Estimates from a network trained on simulations for known or invented materials (not simulated directly).

* KNbO₃–SrSnₓTi₁₋ₓO₃ (x = 0.5) heterointerface, pseudomorphic on PbZr₀.₂₅Ge₀.₇₅O₃(001): an ML model of a dielectric-dependent hybrid with spin–orbit coupling (remark: this method failed a lab check) ΔEc (second layer relative to the first layer) 2.09 eV
* β-AlGaO₃–β-AlInₓGa₁₋ₓO₃ (x = 0.5) heterointerface, pseudomorphic on β-Al₀.₂₅Ga₁.₇₅O₃(010): an ML model of a dielectric-dependent hybrid with spin–orbit coupling (remark: this method failed a lab check) ΔEc (second layer relative to the first layer) -1.12 eV
* PbSnO₃–SrZrO₃ heterointerface, pseudomorphic on Ba₀.₅Sr₀.₅HfO₃(001): an ML model of a dielectric-dependent hybrid with spin–orbit coupling (remark: this method failed a lab check) ΔEc (second layer relative to the first layer) 1.98 eV
* BaSnO3/La0.5Y0.5Al0.25Sc0.75O3 on LSAT(001): an ML model of a dielectric-dependent hybrid with spin–orbit coupling (remark: this method failed a lab check) ΔEc (second layer relative to the first layer) 3.30 eV
* LaAlₓY₁₋ₓO₃ (x = 0.75)–KNbO₃ heterointerface, pseudomorphic on La₀.₅Y₀.₅Ga₀.₂₅Sc₀.₇₅O₃(001): an ML model of a dielectric-dependent hybrid with spin–orbit coupling (remark: this method failed a lab check) ΔEc (second layer relative to the first layer) -3.25 eV
* β-AlGaO₃–β-Ga₂O₃ heterointerface, pseudomorphic on β-Al₁.₂₅Ga₀.₇₅O₃(001): an ML model of a dielectric-dependent hybrid with spin–orbit coupling (remark: this method failed a lab check) ΔEc (second layer relative to the first layer) -1.03 eV
* BaₓSr₁₋ₓHfO₃ (x = 0.5)–CaSnO₃ heterointerface, pseudomorphic on NaNbO₃(001): an ML model of a dielectric-dependent hybrid with spin–orbit coupling (remark: this method failed a lab check) ΔEc (second layer relative to the first layer) -1.12 eV
* β-Al₀.₂₅In₀.₂₅Ga₁.₅O₃–β-AlₓIn₁₋ₓGaO₃ (x = 0.5) heterointerface, pseudomorphic on β-AlGaO₃(010): an ML model of a dielectric-dependent hybrid with spin–orbit coupling (remark: this method failed a lab check) ΔEc (second layer relative to the first layer) -0.14 eV